Estimates, from a fitted model

# ML-estimated mean atomic volume [Å³ per atom]; ML-estimated melting temperature [kelvins]; ML-estimated highest Γ-point phonon frequency [cm⁻¹]; ML-estimated enthalpy of formation [eV atom⁻¹]; ML-estimated thermal conductivity [W/(cm K)]
Pd6Sn6La 20.0 1341 209 -0.66 0.135
Sn2H3CSCl2O3 16.39 516 2596 -0.93 0.0120
Ca6H5BrO 17.52 1260 895 -1.19 0.129
Se2O5F2 15.11 306 1044 -0.92 0.0209
MnY3B7 11.58 2295 827 -0.65 0.081
Bi5RbO13 (Pbcm, no. 57) 15.08 1195 735 -1.01 0.0271
K2CdAs0.04P1.96O7 13.90 1264 1123 -2.44 0.0162
Fe3H 9.53 1282 812 0.00 0.228
InCd2Cl7 26.0 722 294 -1.36 0.0097
GaSr3S4Cl 24.5 1586 396 -2.09 0.0119
CdRb4As2 42.2 921 250 -0.48 0.0095
LaCl3O12 13.71 535 1217 -0.70 0.0211
KSi(MoS4)2 24.1 1029 628 -0.77 0.0194
MgKBr3 29.1 790 275 -1.94 0.0084
In2Ce3Cl2 (C2/m, no. 12) 28.7 1323 225 -1.39 0.0107
Ce0.8Nd0.2O1.925 13.63 2730 536 -3.79 0.069
CdCo3Te4O12 14.31 1115 750 -1.23 0.0137
PH2IO2 (Pnma) 17.52 397 2621 -1.06 0.0179
K2PdAuF9 15.64 651 621 -1.92 0.0092
TaCe3Br3O6 17.54 1881 663 -3.27 0.0187
EuSe4SiZn 25.8 1290 405 -1.21 0.0120
Ga0.5Zr0.11F3.89 14.08 326 822 -1.74 0.0179
LaBa5Br8 37.2 1206 150 -2.29 0.0061
C12H10O11S2Zn2 10.41 570 3003 -0.67 0.0194
GdYbSe3 25.6 1692 203 -2.02 0.0110
Ag9Mn3Nd2P7 17.89 1264 322 -0.40 0.0132
Ni7Rb3 22.6 980 308 0.12 0.166
Eu2TiB2Ir5 15.40 2007 452 -0.73 0.068
Ge2MnH8S2N2O4 (P2_1/c, no. 14) 12.35 756 2547 -0.93 0.0189
FeKAs2O7 14.09 1191 967 -1.67 0.0331
Pd2GaPr 19.65 1416 197 -0.83 0.178
NbH8N2F7 9.17 397 2586 -1.66 0.0150